compound  symmetry  functional  remark  result
Fe(110) on ZrO2(110) (polar orthorhombic hafnia structure)  -  ML-r2SCAN+rVV10  this method failed a lab check  reversible work per unit area to separate the interface into two free surfaces 1.94 J m-2
Ba1 Ga2 Zn2  I4/mmm  ML-r2SCAN meta-GGA  -  ΔHf -0.38 eV per atom